InGe14As (F-43m) by ML-DFT (r2SCAN) => D_calc 5.22 g/cc
Pt4NbRh3 (Cm) by ML-DFT (r2SCAN) => D_calc 16.6 g/cc
Sn2GeSe2I2 (C2/m) by ML-r2SCAN+rVV10 => D_calc 5.47 g/cc
Cs₃K₄AuSe₂ (P3̄m1) by ML-DFT (r2SCAN) => D_calc 3.15 g/cc
PdGa₅As₄ (I4̄) by ML-DFT (r2SCAN) => D_calc 5.69 g/cc
RaZrTa4Ti8O29 (Pmn21) by ML-DFT (r2SCAN) => D_calc 5.86 g/cc
Ni₂RhZnC (P4/mmm) by ML-DFT (r2SCAN) => D_calc 8.83 g/cc
Au₁₂P₅ (I4/m) by ML-DFT (r2SCAN) => D_calc 13.4 g/cc
RhHf2N2 (P-3m1) by ML-DFT (r2SCAN) => D_calc 13.0 g/cc
Ni₂Ir₈O₁₅ (C2/c) by ML-DFT (r2SCAN) => D_calc 11.3 g/cc
Ga₂Ge₂S₃ (P222₁) by ML-r2SCAN+rVV10 => D_calc 4.14 g/cc
HgCd₄ZnTe₂Se₄ (Pm) by ML-r2SCAN+rVV10 => D_calc 6.11 g/cc